Properties predicted by machine learning:

Se7H14Br2Mn3 in Pmn21
functional: ML-r²SCAN+rVV10 shifted to the HSE06 gap
refractive index at long wavelengths: 1.97

FrCs7Rb4In4Br16 in P1
functional: ML-r²SCAN+rVV10 shifted to the HSE06 gap
birefringence at 589 nm: 0.0122

RbNaZn2TeO6 in C2/m
functional: ML-r2SCAN
vibrational free energy (200 K): 45.7 meV/atom

Sr3BaSn4O12 in Pm
functional: ML-r2SCAN
hole Frohlich coupling: 4.4

Ni3Zn2Bi in P-3m1
functional: ML-r2SCAN
absorption of a small sphere in water (400 to 700 nm): 19.0 μm²/μm³

Fm-3m Al(110) on I-42m Ag2CdSiSe4(001)
functional: ML-r²SCAN+rVV10
interface dipole: 0.04 eV

YbAl2Cu2 in P-3m1
functional: ML-r2SCAN
cohesive energy with spin-orbit coupling: 3.75 eV/atom

Be4AsPI2 in R-3m
functional: ML-r²SCAN+rVV10
cohesive energy: 3.45 eV/atom

Pb3(AsO4)2 in I23
functional: ML-r2SCAN
birefringence: 0.011

Li2Ga2AgH5Pt8 in C2/m
functional: ML-r2SCAN
daylight through a 10 nm film: 29.1 %

beta-WO3 in Pbcn, Cu(i), under the most favorable growth conditions for the defect
functional: ML-r²SCAN with HSE06 band edges
remark: further charges may be stable
formation energy with Fermi level at valence band top (charge +1): -2.01 eV

Cs3NdLu4Ga3RhO15 in R32
functional: ML-r2SCAN
volume: 15.8 Å³/atom